LaFe7O12 (Im-3) was studied in ML-DFT-r2SCAN (remark: without LO-TO splitting), where its highest zone-center phonon frequency equals 646 cm-1.
FeCoF4 (P21/c) was studied in ML-r2SCAN+U (remark: without LO-TO splitting), where its highest zone-center phonon frequency equals 510 cm-1.
Na4OAt2 (I4/mmm) was studied in ML-r2SCAN+D4 (remark: without LO-TO splitting), where its highest zone-center phonon frequency equals 347 cm-1.
NaCaScHf2O7 (P21/m) was studied in ML-DFT-r2SCAN (remark: without LO-TO splitting), where its highest zone-center phonon frequency equals 791 cm-1.
Sr8PtSi2O14 (C2) was studied in ML-DFT-r2SCAN (remark: without LO-TO splitting), where its highest zone-center phonon frequency equals 939 cm-1.
Within ML-r2SCAN+rVV10, YGaCu2Te6S (Cmc21) (remark: without LO-TO splitting) is found to have a highest zone-center phonon frequency of 307 cm-1.
CaTa3NbO11 (P-1) was studied in ML-DFT-r2SCAN (remark: without LO-TO splitting), where its highest zone-center phonon frequency equals 934 cm-1.
Pd5Cu5B2 (F-43m) was studied in ML-DFT-r2SCAN (remark: without LO-TO splitting), where its highest zone-center phonon frequency equals 540 cm-1.